Estimates from a network trained on simulations

At the ML-r2SCAN+rVV10 level, the neutral point defect V_C in orthorhombic YC (yttrium monocarbide) (Pna21) (C-rich) shows a defect formation enthalpy ΔH_f of 1.40 eV.
According to ML-r2SCAN meta-GGA, the neutral point defect V_O in cubic BaTiO3 (BTO) (Pm-3m) (O-rich) has a defect formation enthalpy ΔH_f of 5.02 eV.
At the ML-r2SCAN meta-GGA level, the neutral point defect V_La in tetragonal LaNiRhB2C (I-4m2) (La-rich) shows a defect formation enthalpy ΔH_f of 4.90 eV.
At the ML-r2SCAN meta-GGA level, the neutral point defect V_La in orthorhombic LaCo2In (Pmma) (La-rich) shows a defect formation enthalpy ΔH_f of 2.48 eV.
At the ML-r2SCAN+rVV10 level, a neutral Se vacancy in Zn4GaSbSe8 (P-4) (Se-rich) shows a defect formation enthalpy ΔH_f of 1.34 eV.
According to ML-r2SCAN+U, a neutral Ru vacancy in Ba3NiRu2O9 (P63/mmc) (Ru-rich) has a defect formation enthalpy ΔH_f of 7.27 eV.
At the ML-r2SCAN meta-GGA level, a neutral Ag vacancy in RbNaAgP (Pmmn) (Ag-rich) shows a defect formation enthalpy ΔH_f of 1.50 eV.
At the ML-r2SCAN meta-GGA level, a neutral N vacancy in CaRhN (P42/mmc) (N-rich) shows a defect formation enthalpy ΔH_f of 2.84 eV.